Estimates, from a fitted model

# ML-estimated formation enthalpy [eV/at.]; ML-estimated average volume per atom [Å³]; ML-estimated bulk modulus [GPa]; ML-estimated thermal conductivity λ [W/m·K]; ML-estimated Debye temperature [K]
Tm3Bi -0.60, 28, 57, 5.2, 184
Sb5Pb3 -0.06, 31, 39, 8.6, 160
Zn4OF6 -2.47, 11.4, 110, 3.26, 390
Li5H9Pd2 -0.37, 9.2, 31, 7.9, 432
Be13Nd -0.15, 9.9, 110, 45.6, 902
ZrI5 -0.90, 42, 9, 0.65, 108
EuNb2O6 -3.14, 12.9, 140, 2.43, 429
MnAs2 -0.27, 17.6, 68, 4.77, 352